Surrogate-model predictions

P4/mmm FePt(001) on P4/mmm MnAl(001) | estimated r²SCAN+rVV10 | work of separation: 6 J/m²
Fm-3m Co2FeSi(111) on Fm-3m Fe3Al(111) | estimated r²SCAN+rVV10 | work of separation: 5.99 J/m²
K2Te(111)/CaCO3(10-11) interface | estimated r²SCAN+rVV10 | work of separation: 0.54 J/m²
I4/mmm TiAl3(001) on P21/m HfTe3(001) | estimated r²SCAN+rVV10 | work of separation: 1.66 J/m²
Im-3m Mo(111) on R-3m KYS2(10-11) | estimated r²SCAN+rVV10 (remark: this method failed a lab check: work of separation) | work of separation: 1.17 J/m²
MoN(11-20)/AgCoO2(0001) interface | estimated r²SCAN+rVV10 (remark: this method failed a lab check: work of separation) | work of separation: 2.51 J/m²
Fm-3m Pt(111) on P-3m1 Ta2C(01-11) | estimated r²SCAN+rVV10 | work of separation: 4.77 J/m²
TmAu(111)/MgTiO3(0001) interface | estimated r²SCAN+rVV10 (remark: this method failed a lab check: work of separation) | work of separation: 2.23 J/m²
NbP(103)/LiGa(111) interface | estimated r²SCAN+rVV10 | work of separation: 1.36 J/m²
Pm-3m PrHg(110) on Fd-3m TiW(110) [bcc (110)] | estimated r²SCAN+rVV10 | work of separation: 2.58 J/m²
TmAu(110)/Nb3Te(110) interface | estimated r²SCAN+rVV10 | work of separation: 3.02 J/m²
NiS(10-11)/LiZn(111) interface | estimated r²SCAN+rVV10 | work of separation: 1.82 J/m²
P63/mmc Mg(0001) on P4/mmm FePd(001) | estimated r²SCAN+rVV10 | work of separation: 2.96 J/m²
hexagonal YSi2(11-20)/Tc(10-10) interface | estimated r²SCAN+rVV10 | work of separation: 3.53 J/m²
I41/a SrAu2O4(110) on P-3m1 CaI2(0001) | estimated r²SCAN+rVV10 | work of separation: 0.51 J/m²
P-3m1 Ta2C(10-10) on P63/mmc Re(0001) | estimated r²SCAN+rVV10 | work of separation: 5.95 J/m²